* MgAs$_{4}$ (P4$_{1}$2$_{1}$2), oxygen at the arsenic position: ML-r2SCAN with HSE06 band edges (remark: further charges may be stable) E$_{CBM}$ - E(+/0) 1.13 eV
* H$_{2}$ScIO$_{6}$ (R3), silicon at the scandium position: ML-DD-RSH-CAM (remark: further charges may be stable) E$_{CBM}$ - E(+/0) 1.87 eV
* KNaLaNbO5 (P4/nmm), Ta on Nb's site: ML-r2SCAN with HSE06 band edges (remark: further charges may be stable) E$_{CBM}$ - E(+/0) 3.89 eV
* Sc5Sb3O12 (I-43m), Co on Sc's site: ML-r2SCAN with HSE06 band edges (remark: further charges may be stable) E$_{CBM}$ - E(+/0) 3.48 eV
* HfSnH24C14O12 (P21), Sn vacancy: ML-r2SCAN with HSE06 band edges (remark: further charges may be stable) E$_{CBM}$ - E(+/0) 4.63 eV
* MoAl$_{6}$Cd$_{4}$O$_{16}$ (I$\bar{4}$3m), gadolinium at the cadmium position: ML-r2SCAN with HSE06 band edges (remark: further charges may be stable; 4f levels left out) E$_{CBM}$ - E(+/0) 0.24 eV
* Cd$_{7}$SnS$_{8}$ (R3m), indium at the cadmium position: ML-r2SCAN+rVV10 with HSE06 band edges (remark: further charges may be stable) E$_{CBM}$ - E(+/0) 0.01 eV
* ordered Ga$_{0.875}$Al$_{0.125}$P (F$\bar{4}$3m), phosphorus-on-aluminum antisite defect: ML-r2SCAN+rVV10 with HSE06 band edges (remark: further charges may be stable) E$_{CBM}$ - E(+/0) 0.91 eV
* ZrAgYS$_{4}$ (Imma), silicon at the zirconium position: ML-r2SCAN with HSE06 band edges (remark: further charges may be stable) E$_{CBM}$ - E(+/0) 1.45 eV
* ordered In$_{0.125}$Al$_{0.875}$N (Cm), nitrogen-on-indium antisite defect: ML-r2SCAN with HSE06 band edges (remark: further charges may be stable) E$_{CBM}$ - E(+/0) 2.35 eV
* Li$_{2}$Se (Fm$\bar{3}$m), indium at the lithium position: ML-DFT-HSE06 (remark: further charges may be stable) E$_{CBM}$ - E(+/0) 1.40 eV
* Cd3ZnO4 (Pmn21), interstitial H: ML-DD-RSH-CAM (remark: further charges may be stable) E$_{CBM}$ - E(+/0) 0.09 eV
* La$_{2}$InAs$_{3}$ (Cc), tin at the indium position: ML-r2SCAN+rVV10 with HSE06 band edges (remark: further charges may be stable) E$_{CBM}$ - E(+/0) 0.00 eV
* Sr$_{2}$BaO$_{3}$ (Immm), lanthanum at the strontium position: ML-DD-RSH-CAM (remark: further charges may be stable) E$_{CBM}$ - E(+/0) 0.30 eV
* Ba2MgAl2P4 (C2/m), Si on Al's site: ML-r2SCAN+rVV10 with HSE06 band edges (remark: further charges may be stable) E$_{CBM}$ - E(+/0) 0.01 eV
* Y$_{2}$SrO$_{4}$ (Cmcm), lanthanum at the strontium position: ML-r2SCAN with HSE06 band edges (remark: further charges may be stable) E$_{CBM}$ - E(+/0) 0.00 eV
* V2HNdO6 (R3), Zr on Nd's site: ML-DFT-HSE06 (remark: further charges may be stable; 4f levels left out) E$_{CBM}$ - E(+/0) 0.94 eV
* Li2ZnSnS4 (I-4), S vacancy: ML-r2SCAN with HSE06 band edges (remark: further charges may be stable) E$_{CBM}$ - E(+/0) 2.43 eV
* WTeO$_{6}$ (R$\bar{3}$), native oxygen interstitial: ML-r2SCAN with HSE06 band edges (remark: further charges may be stable) E$_{CBM}$ - E(+/0) 1.25 eV
* InO (I4/mmm), Cl on O's site: ML-DFT-HSE06 (remark: further charges may be stable) E$_{CBM}$ - E(+/0) 0.00 eV
* Hf3ZrO8 (I-42m), Nb on Hf's site: ML-DFT-HSE06 (remark: further charges may be stable) E$_{CBM}$ - E(+/0) 2.23 eV
* ZnSrO$_{2}$ (Pnma), chlorine at the oxygen position: ML-DFT-HSE06 (remark: further charges may be stable) E$_{CBM}$ - E(+/0) 0.04 eV
* ordered Hf$_{1.5}$Ti$_{1.5}$As$_{4}$ (I$\bar{4}$3d), sulfur at the arsenic position: ML-r2SCAN with HSE06 band edges (remark: further charges may be stable) E$_{CBM}$ - E(+/0) 0.04 eV
* Zn$_{3}$Sb$_{2}$O$_{8}$ (Cm), tungsten at the antimony position: ML-DFT-HSE06 (remark: further charges may be stable) E$_{CBM}$ - E(+/0) 0.12 eV